formula; symmetry; case; method; remark; result
Bi (0001) deposited on Co2Si-type Ni2Si (100); -; -; ML-r²SCAN+rVV10; this method failed a lab check; work of separation 1.37 J/m²
Eu2SiO3Cl2; Fmm2; -; ML-r²SCAN; -; hole mass 48 m_e
hexagonal BN (0001) with a rhombohedral Sb (0001) overlayer; -; -; ML-r²SCAN+rVV10 with HSE06 band edges; this method failed a lab check; electron barrier 2.91 eV
a-InO0.91N0.39 on top of GaN; -; -; ML-r²SCAN with hybrid band edges; "a learned potential made the glass; this method failed a lab check"; electron barrier -1.54 eV
Zn/a-Al2O3, interfacial oxygen 2 nm⁻²; -; -; ML-r²SCAN; a learned potential made the glass; unrelaxed work of separation 1.82 J/m²
K2LiAsO4; C2/m; -; ML-r²SCAN; -; predicted band gap 4.75 eV
GaIrSe3; P-3m1; -; ML-r²SCAN; -; electronic permittivity by r2SCAN 10.7
Hf3B3C(011) surface; Cmcm; -; ML-r²SCAN; -; surface energy 2.77 J/m²
SrZrGe3O9; P21; -; ML-r²SCAN; -; bulk modulus 83 GPa
MgAlBO4; Imma; -; ML-r²SCAN; -; static dielectric constant 8.7
NaAgFe2S4 (sodium silver iron sulfide); Pc; at 300 K; ML-r²SCAN; -; isotopically pure lattice thermal conductivity 0.83 W/(m K)
NaHf2ScSe6 (sodium hafnium scandium selenide); P-31m; -; ML-r²SCAN; -; predicted band gap 1.38 eV
Ti4Mo2Ga3C3; C2/c; -; ML-r²SCAN; -; plasma frequency 2.70 eV
MnAl7PPd12; C2/m; -; ML-r²SCAN; -; phonon-limited resistivity at 300 K 25.5 μΩ cm
wurtz-stannite Cu2HgSiS4 (010) with a cubic YIr2 (100) overlayer; -; -; ML-r²SCAN+rVV10 with HSE06 band edges; this method failed a lab check; electron barrier 0.66 eV
Y3Mn3NiTe8Mo3S4; P-4m2; -; ML-HSE06; -; predicted band gap 0.24 eV
cubic ZrO2 (110) grown on cubic Cu3VS4 (110); -; -; ML-r²SCAN+rVV10; this method failed a lab check; work of separation 1.07 J/m²
Sc3InN4; Cmmm; -; ML-r²SCAN; -; mean lattice thermal conductivity with one isotope of each element at 300 K by the Boltzmann equation in r2SCAN 12.7 W/(m K)
LiTbCu2P2; P-3m1; -; ML-r²SCAN; -; phonon-limited resistivity at 300 K 35.2 μΩ cm
bilayer of CuP2Cl; -; -; ML-r²SCAN+rVV10; this method failed a lab check; work of separation 0.298 J/m²
Gd4GeTe4; C2/m; Ge/Te site exchange, charge: 0; ML-r²SCAN+rVV10; -; energy to exchange two nearby atoms 1.32 eV
amorphous H43Ta57 at 1.691 g/cm³; -; -; ML-r²SCAN; a learned potential made the glass; static dielectric constant 15.4
BaLi3Zn2P3O12; P-1; (001) surface; ML-r²SCAN+rVV10; -; ionization energy 6.47 eV
La6CdGe2S14; P3; -; ML-r²SCAN; -; static dielectric constant 17.5
non-crystalline Si37As30P33; -; -; ML-r²SCAN+rVV10; a learned potential made the glass; density 3.37 g/cm³
cubic SrMg (100) grown on tetragonal SrWO4 (001); -; -; ML-r²SCAN+rVV10; this method failed a lab check; work of separation 0.94 J/m²
Mg-Pd-Al compound Mg16PdAl12; Cm; (001) surface plane; ML-r²SCAN; -; work function 3.88 eV
amorphous Hf74Zr17Si9 oxide; -; -; ML-r²SCAN+rVV10; a learned potential made the glass; formation energy -3.65 eV/atom
(Bi,La)O_x-inserted amorphous SiO2/HfO2 (inserted cations: 75% Bi, 25% La); -; -; ML-r²SCAN; "a learned potential made the glass; this method failed a lab check; the HfO2 is largely crystalline"; threshold shift -0.712 V
Ho3Sb3P4O22; P21/c; -; ML-r²SCAN+rVV10; 4f levels left out; predicted band gap 3.85 eV
junction between InxGa1−xSb (x = 0.25) and InAs, coherently strained to (001)-oriented GaSb; -; -; ML-HSE06 + SOC; this method failed a lab check; hole barrier from the first layer into the second 0.67 eV
non-crystalline 37La2O3·63SiO2; -; -; an ML model of a learned potential; -; density 4.74 g/cm³